Machine-learning estimates, not calculations

monoclinic hafnium(IV) oxide (space group P2₁/c, no. 14), Na replacing Hf adjacent to a Co interstitial by estimated DFT-HSE06 (remark: shallow levels aren't counted) → (2-/-) thermodynamic transition level below the conduction band edge 2.03 eV